Estimates from a network trained on simulations for known or invented materials (not simulated directly).

KCuF₃ (potassium copper trifluoride) (P2₁/c, monoclinic) | ML-r2SCAN+rVV10 | shear modulus 24.3 GPa
RbYHf2O6 (P2/m) | ML-r²SCAN | shear modulus 41.2 GPa